# Predictions of a model fitted to DFT for possibly hypothetical materials (not simulated directly)

| Formula | Functional | Remark | Valence-band offset (first layer minus the second layer) [eV] |
|---|---|---|---|
| interface of KTaO3 with SrHfO3, strained to SrZrO3 (001) | an ML model of a dielectric-dependent hybrid + spin-orbit coupling | this method failed a lab check | 0.53 |